Machine-learning estimates for possibly hypothetical materials (not first-principles results)

We ran ML-HSE06 + SOC on GaAs/In0.4375Al0.375Ga0.1875As on InAs(001) (remark: this method failed a lab check) and found that its ΔE_v (GaAs relative to In0.4375Al0.375Ga0.1875As) is 0.35 eV.
We ran ML-HSE06 + SOC on an In0.25Ga0.75As0.4375P0.5625/Hg0.25Zn0.25Cd0.1875Mg0.3125Se heterostructure (substrate: InP(001)) (remark: this method failed a lab check) and found that its ΔE_v (In0.25Ga0.75As0.4375P0.5625 relative to Hg0.25Zn0.25Cd0.1875Mg0.3125Se) is 0.76 eV.
When GaSb0.625P0.375/In0.5Al0.5As0.8125P0.1875 on InP(001) is calculated with ML-HSE06 + SOC (remark: this method failed a lab check), the ΔE_v (GaSb0.625P0.375 relative to In0.5Al0.5As0.8125P0.1875) is 0.69 eV.
We ran ML-HSE06 + SOC on In0.1875Ga0.8125As0.25Sb0.75/In0.3125Ga0.6875As0.1875Sb0.8125 on InP(001) (remark: this method failed a lab check) and found that its ΔE_v (In0.1875Ga0.8125As0.25Sb0.75 relative to In0.3125Ga0.6875As0.1875Sb0.8125) is -0.10 eV.
We ran ML-HSE06 + SOC on a Zn0.875Cd0.125Se0.0625Te0.9375/In0.4375Al0.5625As0.5P0.5 heterostructure (substrate: InAs(110)) (remark: this method failed a lab check) and found that its ΔE_v (Zn0.875Cd0.125Se0.0625Te0.9375 relative to In0.4375Al0.5625As0.5P0.5) is 0.12 eV.
We ran ML-HSE06 + SOC on a HgxMg1−xS (x = 0.625)/AlAs heterostructure (substrate: GaAs(001)) (remark: this method failed a lab check) and found that its ΔE_v (Hg0.625Mg0.375S relative to AlAs) is -0.64 eV.
We ran ML-HSE06 + SOC on an AlxGa1−xP (x = 0.625)/AlxGa1−xP (x = 0.6875) heterostructure (substrate: GaP(001)) (remark: this method failed a lab check) and found that its ΔE_v (Al0.625Ga0.375P relative to Al0.6875Ga0.3125P) is 0.04 eV.
We ran ML-HSE06 + SOC on a GaAs1−xSbx (x = 0.4375)/InxGa1−xAs (x = 0.5) heterostructure (substrate: InP(110)) (remark: this method failed a lab check) and found that its ΔE_v (GaAs0.5625Sb0.4375 relative to In0.5Ga0.5As) is 0.36 eV.
We ran ML-HSE06 + SOC on an In0.3125Ga0.6875As0.375Sb0.625/In0.8125Al0.1875As0.6875Sb0.3125 heterostructure (substrate: GaSb(001)) (remark: this method failed a lab check) and found that its ΔE_v (In0.3125Ga0.6875As0.375Sb0.625 relative to In0.8125Al0.1875As0.6875Sb0.3125) is 0.25 eV.
We ran ML-HSE06 + SOC on Si0.875Ge0.125/Si0.46875Ge0.53125 on Si0.59375Ge0.40625(001) (remark: this method failed a lab check) and found that its ΔE_v (Si0.875Ge0.125 relative to Si0.46875Ge0.53125) is -0.28 eV.
We ran ML-HSE06 + SOC on a GaSb/CdS1−xSex (x = 0.3125) heterostructure (substrate: InP(001)) (remark: this method failed a lab check) and found that its ΔE_v (GaSb relative to CdS0.6875Se0.3125) is 1.93 eV.
We ran ML-HSE06 + SOC on an AlxGa1−xAs (x = 0.375)/In0.375Al0.625As0.5P0.5 heterostructure (substrate: GaAs(001)) (remark: this method failed a lab check) and found that its ΔE_v (Al0.375Ga0.625As relative to In0.375Al0.625As0.5P0.5) is 0.30 eV.